Surrogate-model predictions

Within ML-r2SCAN+rVV10, a TiN(100)/MoB2(01-12) stack is found to have a work of separation W_sep of 2.75 J/m^2.

Within ML-r2SCAN+rVV10, a Cr3C(011)/TiAl3(112) stack is found to have a work of separation W_sep of 4.6 J/m^2.

Within ML-r2SCAN+rVV10, a LaCd(100)/Ag2ZnSnS4(110) stack (remark: this method failed a lab check: work of separation) is found to have a work of separation W_sep of 3.15 J/m^2.

a V2C(010)/NbRu(110) stack was studied in ML-r2SCAN+rVV10, where its work of separation W_sep equals 5.05 J/m^2.

Within ML-r2SCAN+rVV10, a TeO3(0001)/Na3As(0001) stack is found to have a work of separation W_sep of 2.82 J/m^2.

Within ML-r2SCAN+rVV10, a Nb5Te4(110)/Bi4Se3(0001) stack is found to have a work of separation W_sep of 0.39 J/m^2.

Within ML-r2SCAN+rVV10, a TaB2(10-11)/YPO4(110) stack (remark: this method failed a lab check: work of separation) is found to have a work of separation W_sep of 0.65 J/m^2.

a NbB(010)/Ag2MoO4(110) stack was studied in ML-r2SCAN+rVV10 (remark: this method failed a lab check: work of separation), where its work of separation W_sep equals 3.14 J/m^2.

Ta(110) in contact with rock salt-structured NaF(110) was studied in ML-r2SCAN+rVV10 (remark: this method failed a lab check: a work of adhesion's change between two substrates), where its work of separation W_sep equals 1.02 J/m^2.

Pm-3m TiTc(110) on P4/mmm CoPt(001) was studied in ML-r2SCAN+rVV10, where its work of separation W_sep equals 4.95 J/m^2.

Within ML-r2SCAN+rVV10, a Pb(110)/NaBr(100) stack (remark: this method failed a lab check: work of separation) is found to have a work of separation W_sep of 0.25 J/m^2.

Ibam SiSe2(010) on Pnma LaAsTe(101) was studied in ML-r2SCAN+rVV10, where its work of separation W_sep equals 0.28 J/m^2.